A fitted model's guesses for materials that may not exist (not first-principles results)

With ML-r2SCAN meta-GGA, we obtain for tetragonal yttrium iron nitride YFe4N4 [I4/m] an energy of formation of -0.48 eV per atom.

With ML-HSE06 hybrid DFT, we obtain for monoclinic HfGa3YCa2Ge2O14 [C2] a static permittivity of 17.6.

With ML-r2SCAN meta-GGA, we obtain for orthorhombic Ta3Cr intermetallic [Immm] a bulk modulus of 205 GPa.

Calculations on amorphous Y59Al29Se12 oxide with ML-HSE06 hybrid DFT (remark: a learned potential made the glass) yield a predicted gap with tail states of 4.84 eV.

With ML-HSE06 hybrid DFT, we obtain for orthorhombic distrontium silicide [Pnma] a predicted band gap of 0.75 eV.

With ML-r2SCAN meta-GGA, we obtain for tetragonal In2ZnSiAs4 [I-4] (temperature: 300) a mean lattice thermal conductivity with one isotope of each element at 300 K by the Boltzmann equation in r2SCAN of 14.1 W/(m K).

With ML-r²SCAN+rVV10, we obtain for 1L-HfSe2 contacted by Cu3Au (111) a unrelaxed work of separation of 0.75 J/m².

With ML-r²SCAN+rVV10 with HSE06 band edges, we obtain for Co (0001) on top of MgO (001) an electron barrier of 3.61 eV.

Calculations on a neutral Ta vacancy in TaNb6W5 [Immm] (Ta-rich) with ML-r2SCAN meta-GGA yield a defect formation energy of 3.12 eV.

Calculations on melt-quenched amorphous Se59Ge32Sb9 with ML-r²SCAN with HSE06's shift (remark: a learned potential made the glass; this method failed a lab check) yield a predicted Tauc gap of 1.33 eV.

With ML-DD-RSH-CAM, we obtain for a Zr-on-Sc substitution in triclinic indium scandium oxide InSc7O12 [P-1] (remark: further charges may be stable) a transition level above valence band (+1/0) of 6.16 eV.

With ML-r²SCAN+D3, we obtain for melt-quenched amorphous S49As39Ge8Si4 (remark: a learned potential made the glass) a formation energy of -0.14 eV/atom.